Surrogate-model predictions

fcc Au(110) on top of tetragonal CsN3(101) was studied in ML-predicted r2SCAN+rVV10 (remark: this method failed a lab check: work of separation), where its work of separation (WoS) equals 0.6 J/m².